A fitted model's guesses for possibly hypothetical materials:

Formula, Symmetry, Case, Functional, Remark, Result
amorphous Al59Si24Sr17 oxide, -, -, ML-r²SCAN, a learned potential made the glass, formation energy per atom (ΔE_f) -3.14 eV atom⁻¹
Na2CdO2, "Pbcn, orthorhombic", Na self-interstitial, ML-r2SCAN with HSE06 band edges, further charges may be stable, trap level E_t − E_v (+1/0) 2.30 eV